Estimates for ideal, clean interfaces

According to ML-r2SCAN+rVV10, P42/nmc Nb4O5(100) on Fm-3m Rh(110) has a work per unit area to separate the interface into two free surfaces of 4.41 J/m^2.
According to ML-r2SCAN+rVV10, a tetragonal NbP(101)/rhombohedral NaYS₂(0001) stack (remark: this method failed a lab check: work of separation) has a work per unit area to separate the interface into two free surfaces of 0.37 J/m^2.